Rough figures, taken from calculations and perturbed at random

Within approximate HSE06, substitutional W on the Hf site and Si on the Hf sublattice on neighbouring sites in HfZrO4 (space group Pc) (an ordered alloy) (remark: some electrons of Si_Hf–W_Hf(-3) may be the host's own; some electrons of Si_Hf–W_Hf(-6) may be the host's own; Si_Hf–W_Hf(-6) may not be converged; the host may rearrange around Si_Hf–W_Hf(-6)) is found to have a E(-3/-6) − E_VBM of 5.31 eV. Within approximate HSE06, a complex of a single F atom replacing O and O at an interstitial site at nearest-neighbour separation in cubic Y2O3 (remark: F_O–O_i(-1) has rearranged away from the named sites; F_O–O_i(-2) has rearranged away from the named sites; at or just beyond a band edge in HSE06) is found to have a transition level for -1/-2 relative to the VBM of 6.01 eV. A vacancy on the P site beside S in place of one P atom in zinc-blende GaP was studied in approximate HSE06 (remark: the host may rearrange around S_P–v_P(0); S_P–v_P can rearrange into a lower defect; v_P can rearrange into a lower defect), where its energy released by the reaction S_P(+1) + v_P(-1) → S_P–v_P(0) equals 0.18 eV. Within approximate HSE06, a complex of Sn substituting for Si and interstitial Li in α-quartz SiO2 (remark: the host may rearrange around Sn_Si–Li_i(-1); the host may rearrange around Li_i(-1)) is found to have a binding energy for Sn_Si(0) + Li_i(-1) → Sn_Si–Li_i(-1) of 3.53 eV. Within approximate r2SCAN, B in interstitial configuration in the +1 charge state in Si3N4 (space group P63/m) (β-phase) is found to have a migration barrier (along [0 0 1]) of 1.18 eV. Within approximate HSE06, the N_O-H_i complex in quartz-type GeO2 is found to have a binding energy associated with N_O(+1) + H_i(+1) → N_O–H_i(+2) of -0.89 eV. O substituting for As next to a single Al vacancy in cubic AlAs was studied in approximate HSE06 (remark: v_Al can rearrange into a lower defect), where its binding energy (positive if they attract) (O_As(+1) + v_Al(-2) → O_As–v_Al(-1)) equals 2.31 eV. Within approximate HSE06, the 1NN complex of Al at a site normally held by B with the Be-on-B substitution in bulk hexagonal BN is found to have an energy lowering upon pairing, Al_B(0) + Be_B(0) → Al_B–Be_B(0) of 0.78 eV.